Machine-learning estimates for known or invented materials

[ML-r²SCAN with HSE06 band edges] Ba2BN2F [Pnma], F vacancy (remark: further charges may be stable): (0/−1) charge transition level above the VBM = 3.36 eV
[ML-r²SCAN+rVV10] amorphous Hf0.72La0.19Sr0.09Ox (remark: a learned potential made the glass): E = 118 GPa
[ML-HSE06 hybrid DFT] CaK2Te2 [No. 164]: estimated energy band gap = 2.84 eV
[an ML model of a dielectric-dependent hybrid + SOC] KNb0.75Sb0.25O3/CaZrO3 interface, coherently strained to (001)-oriented NdScO3 (remark: this method failed a lab check): VBO (first layer − the second layer) = 0.30 eV